Approximate values from a learned model for possibly hypothetical materials:

Hf2Ti3Tl4Zn4Cu2 (space group I4/mmm) was studied in ML-DFT (r2SCAN), where its interband imaginary permittivity ε″ at 2 eV equals 21.2.

RhAuAl2 (space group Amm2) was studied in ML-DFT (r2SCAN), where its interband imaginary permittivity ε″ at 2 eV equals 14.2.

YAu4Ga2Al (space group Fmm2) was studied in ML-DFT (r2SCAN), where its interband imaginary permittivity ε″ at 2 eV equals 23.2.

ScNiSn2 (space group Cmcm) was studied in ML-DFT (r2SCAN), where its interband imaginary permittivity ε″ at 2 eV equals 20.6.

Within ML-DFT (r2SCAN), Sr2BaPt3Ge4 (space group P-4m2) is found to have an interband imaginary permittivity ε″ at 2 eV of 11.7.

Within ML-DFT (r2SCAN), Sc2RhAgGe4 (space group Amm2) is found to have an interband imaginary permittivity ε″ at 2 eV of 20.7.

PtSe (space group P4_2/mmc) was studied in ML-DFT (r2SCAN), where its interband imaginary permittivity ε″ at 2 eV equals 11.8.

BeZr2N (space group R3m) was studied in ML-DFT (r2SCAN), where its interband imaginary permittivity ε″ at 2 eV equals 14.7.

Se4RuP (space group I422) was studied in ML-DFT (r2SCAN), where its interband imaginary permittivity ε″ at 2 eV equals 8.1.

Within ML-DFT (r2SCAN), Rh2MoIn (space group P4/mmm) is found to have an interband imaginary permittivity ε″ at 2 eV of 28.3.

Within ML-DFT (r2SCAN), Hf3SeSi2 (space group P6_3/mmc) is found to have an interband imaginary permittivity ε″ at 2 eV of 16.7.

CaGaPd (space group P-62m) was studied in ML-DFT (r2SCAN), where its interband imaginary permittivity ε″ at 2 eV equals 11.6.

Within ML-DFT (r2SCAN), Ca13Ti3Co2Ni3Ag3 (space group P-3m1) is found to have an interband imaginary permittivity ε″ at 2 eV of 12.3.

CaPd4Sn4 (space group I4/m) was studied in ML-DFT (r2SCAN), where its interband imaginary permittivity ε″ at 2 eV equals 27.6.

NiRhIrPt (space group P4mm) was studied in ML-DFT (r2SCAN), where its interband imaginary permittivity ε″ at 2 eV equals 29.6.

Within ML-DFT (r2SCAN), Sr2PdSi (space group P21/m) is found to have an interband imaginary permittivity ε″ at 2 eV of 11.8.

Sr6Tb2Bi3Pd3 (space group P4/n) was studied in ML-r²SCAN+rVV10, where its interband imaginary permittivity ε″ at 2 eV equals 11.9.

Ga3In (space group Pm-3m) was studied in ML-DFT (r2SCAN), where its interband imaginary permittivity ε″ at 2 eV equals 13.6.

Within ML-DFT (r2SCAN), Sr2ZrMg (space group P4mm) is found to have an interband imaginary permittivity ε″ at 2 eV of 12.5.

ScAg6Pt (space group P4/mmm) was studied in ML-DFT (r2SCAN), where its interband imaginary permittivity ε″ at 2 eV equals 17.2.

Pd6Au5As (space group Immm) was studied in ML-DFT (r2SCAN), where its interband imaginary permittivity ε″ at 2 eV equals 17.5.

Within ML-DFT (r2SCAN), Ba2PtSi2 (space group C2/m) is found to have an interband imaginary permittivity ε″ at 2 eV of 10.1.

CuAg11Pd33Se7 (space group I-42m) was studied in ML-DFT (r2SCAN), where its interband imaginary permittivity ε″ at 2 eV equals 16.9.

Ir2YbSn (space group I4/mmm) was studied in ML-DFT (r2SCAN), where its interband imaginary permittivity ε″ at 2 eV equals 19.3.